BeCN2 (space group No. 33), (210) surface plane
functional: ML-r2SCAN+rVV10
surface energy: 1.9 J m⁻²

ZnIn2Ga3 (space group No. 8), (110) surface plane
functional: ML-DFT-r2SCAN
surface energy: 0.5 J m⁻²

Cs2PbTe2 (space group No. 14), (010) surface plane
functional: ML-DFT-r2SCAN
surface energy: 0.1 J m⁻²

Cs2PdCl4 (cesium tetrachloropalladate(II)) (space group No. 123), (110) surface plane
functional: ML-r2SCAN+rVV10
surface energy: 0.2 J m⁻²

TaWIr2 (space group Pmma), (001) surface
functional: ML-DFT-PBEsol
surface energy: 2.8 J m⁻²

BaGa2As2 (space group P21/c), (001) surface
functional: ML-r2SCAN+rVV10
surface energy: 0.7 J m⁻²

KSn2I3F2 (space group No. 63), (010) surface plane
functional: ML-DFT-r2SCAN
surface energy: 0.0 J m⁻²

Ho6MnBi2 (space group No. 189), (0001) surface plane
functional: ML-DFT-r2SCAN
surface energy: 1.1 J m⁻²

TiYPt6 (space group No. 123), (101) surface plane
functional: ML-DFT-r2SCAN
surface energy: 2.1 J m⁻²

Li2Mg8Te3As2Se3 (space group No. 160), (11-20) surface plane
functional: ML-r2SCAN+rVV10
surface energy: 0.6 J m⁻²

Ca3Zn3Pd (space group No. 63), (010) surface plane
functional: ML-DFT-r2SCAN
surface energy: 0.6 J m⁻²

Pd3TeO6 (space group No. 206), (111) surface plane
functional: ML-DFT-r2SCAN
surface energy: 0.7 J m⁻²